Estimates for ideal, clean interfaces

trigonal Ge2As2Te5(0001)/trigonal SnS2(0001) | surrogate r2SCAN+rVV10 | work of separation W_sep 0.25 J/m2
Pm-3m HfIr3(100) on Fm-3m Ni(110) | surrogate r2SCAN+rVV10 | work of separation W_sep 4.72 J/m2
tetragonal HfH2(101)/hexagonal Be(0001) | surrogate r2SCAN+rVV10 | work of separation W_sep 2.71 J/m2
ZrN(001) covered by Cd(0001) | surrogate r2SCAN+rVV10 (remark: this method has passed no lab check, and failed one on pairs that react) | work of separation W_sep 1.34 J/m2
CaZrO3(001) covered by CuZn(110) | surrogate r2SCAN+rVV10 (remark: this method failed a lab check: a work of adhesion's change between two substrates) | work of separation W_sep 0.99 J/m2
A15 Nb3Au(100)/hexagonal BaAg5(11-21) | surrogate r2SCAN+rVV10 | work of separation W_sep 2.73 J/m2
cubic AlSb(110)/rhombohedral Sr2NI(10-14) | surrogate r2SCAN+rVV10 | work of separation W_sep 0.68 J/m2
tetragonal CuInS2(110)/orthorhombic BaSiN2(010) | surrogate r2SCAN+rVV10 | work of separation W_sep 0.54 J/m2
tetragonal Sn(100)/cubic RbBr(100) | surrogate r2SCAN+rVV10 (remark: this method failed a lab check: work of separation) | work of separation W_sep 0.23 J/m2
orthorhombic AlTaO4(010)/orthorhombic ScAlN2(010) [wurtzite (10-10)] | surrogate r2SCAN+rVV10 | work of separation W_sep 2.87 J/m2
hexagonal La(0001)/trigonal Ta2C(0001) | surrogate r2SCAN+rVV10 | work of separation W_sep 3.03 J/m2
Fm-3m GdSb(100) on P63/mmc CuS(0001) | surrogate r2SCAN+rVV10 | work of separation W_sep 1.73 J/m2
orthorhombic Zr2Se(010)/hexagonal Re(0001) | surrogate r2SCAN+rVV10 | work of separation W_sep 3.6 J/m2
cubic Fe4N(111)/orthorhombic CaAg(010) | surrogate r2SCAN+rVV10 | work of separation W_sep 2.18 J/m2
tetragonal Ti5Te4(100)/cubic BaSnO3(110) | surrogate r2SCAN+rVV10 (remark: this method failed a lab check: work of separation) | work of separation W_sep 0.85 J/m2
hexagonal MoP(10-10)/CsCl-type HoMg(100) | surrogate r2SCAN+rVV10 | work of separation W_sep 3.45 J/m2
Pm-3m TiIr3(111) on R3m MoS2(0001) | surrogate r2SCAN+rVV10 (remark: this method failed a lab check: work of separation) | work of separation W_sep 1.92 J/m2
Pm-3m LaPb3(100) on R-3m CuGaO2(11-20) | surrogate r2SCAN+rVV10 (remark: this method failed a lab check: work of separation) | work of separation W_sep 1.77 J/m2
R-3m As(0001) on P21/c MoO2(10-1) | surrogate r2SCAN+rVV10 | work of separation W_sep 0.48 J/m2
P6422 TaSi2(10-10) on Immm Nb3B4(001) | surrogate r2SCAN+rVV10 | work of separation W_sep 4.08 J/m2
cubic ZnSe(110)/tetragonal ZnSnAs2(110) | surrogate r2SCAN+rVV10 | work of separation W_sep 1.23 J/m2
rutile-type RuO2(101)/cubic ErSb(100) | surrogate r2SCAN+rVV10 | work of separation W_sep 1.96 J/m2
Pnnm Zr2Se(100) on P6/mmm YGa2(11-20) | surrogate r2SCAN+rVV10 | work of separation W_sep 1.71 J/m2
hexagonal AuSn(10-10)/orthorhombic Ta5B6(010) | surrogate r2SCAN+rVV10 | work of separation W_sep 2.05 J/m2
orthorhombic perovskite SrNbO3(010)/tetragonal Si3Ge(110) [diamond structure (100)] | surrogate r2SCAN+rVV10 (remark: this method failed a lab check: work of separation) | work of separation W_sep 2.13 J/m2
tetragonal FePd(001)/NaCl-type ThSe(100) | surrogate r2SCAN+rVV10 | work of separation W_sep 2.68 J/m2
hexagonal FeSn(10-10)/tetragonal K2HgO2(110) | surrogate r2SCAN+rVV10 (remark: this method failed a lab check: work of separation) | work of separation W_sep 1.4 J/m2
cubic TaN(100)/Cu3Au-type NbIr3(100) | surrogate r2SCAN+rVV10 | work of separation W_sep 4.45 J/m2
palmierite-type Ba3P2O8(0001)/rhombohedral Ge4As2Te7(0001) | surrogate r2SCAN+rVV10 | work of separation W_sep 0.27 J/m2
orthorhombic LaRh(010)/rutile-type RuO2(100) | surrogate r2SCAN+rVV10 | work of separation W_sep 3.13 J/m2
N-terminated Ti3AlN(001) covered by Pt(001) | surrogate r2SCAN+rVV10 (remark: this method has passed no lab check, and failed one on pairs that react) | work of separation W_sep 4.75 J/m2
cubic TiRu(110)/cubic TmAu(100) | surrogate r2SCAN+rVV10 | work of separation W_sep 3.4 J/m2